According to ML-DFT (r2SCAN), a crystalline Al3Ta gate on amorphous HfO2 (remark: a learned potential made the glass; this method failed a lab check) has an effective workfunction Φ_eff of 3.63 eV.
At the ML-DFT (r2SCAN) level, crystalline MoNbCr2 on amorphous HfO2 with 2 O/nm² between them (remark: a learned potential made the glass; this method failed a lab check) shows an effective workfunction Φ_eff of 3.96 eV.
According to ML-DFT (r2SCAN), a Fe3Ir gate on amorphous ZrO2, interfacial oxygen 2 nm⁻² (remark: a learned potential made the glass; this method failed a lab check) has an effective workfunction Φ_eff of 4.58 eV.
At the ML-DFT (r2SCAN) level, a Nb3Be gate on amorphous Al2O3, interfacial oxygen 4.5 nm⁻² (remark: a learned potential made the glass; this method failed a lab check) shows an effective workfunction Φ_eff of 4.11 eV.
According to ML-DFT (r2SCAN), MoW on amorphous Al2O3 (remark: a learned potential made the glass; this method failed a lab check) has an effective workfunction Φ_eff of 4.00 eV.
According to ML-DFT (r2SCAN), crystalline OsZrC2 on amorphous Al2O3 (remark: a learned potential made the glass; this method failed a lab check) has an effective workfunction Φ_eff of 4.10 eV.
At the ML-DFT (r2SCAN) level, W3Zr on amorphous HfO2 (remark: a learned potential made the glass; this method failed a lab check) shows an effective workfunction Φ_eff of 3.65 eV.
According to ML-DFT (r2SCAN), Mg3La on amorphous Al2O3 (remark: a learned potential made the glass; this method failed a lab check) has an effective workfunction Φ_eff of 3.38 eV.
According to ML-DFT (r2SCAN), a Bi3Ru gate on amorphous Al2O3 (remark: a learned potential made the glass; this method failed a lab check) has an effective workfunction Φ_eff of 4.23 eV.
According to ML-DFT (r2SCAN), a largely disordered MgSc gate on amorphous HfO2 (remark: a learned potential made the glass; this method failed a lab check) has an effective workfunction Φ_eff of 3.36 eV.
According to ML-DFT (r2SCAN), a Tc3Si gate on amorphous HfO2 (remark: a learned potential made the glass; this method failed a lab check) has an effective workfunction Φ_eff of 4.12 eV.
According to ML-DFT (r2SCAN), crystalline Au3Cu on amorphous ZrO2 (remark: a learned potential made the glass; this method failed a lab check) has an effective workfunction Φ_eff of 4.76 eV.
According to ML-DFT (r2SCAN), a Sr3Nb gate on amorphous HfO2 (remark: a learned potential made the glass; this method failed a lab check) has an effective workfunction Φ_eff of 3.23 eV.
According to ML-DFT (r2SCAN), Bi3Ga on amorphous HfO2 (remark: a learned potential made the glass; this method failed a lab check) has an effective workfunction Φ_eff of 4.21 eV.
According to ML-DFT (r2SCAN), a crystalline IrNbC2 gate on amorphous HfO2 (remark: a learned potential made the glass; this method failed a lab check) has an effective workfunction Φ_eff of 4.43 eV.
At the ML-DFT (r2SCAN) level, a Pd3Zr gate on amorphous ZrO2 (remark: a learned potential made the glass; this method failed a lab check) shows an effective workfunction Φ_eff of 4.21 eV.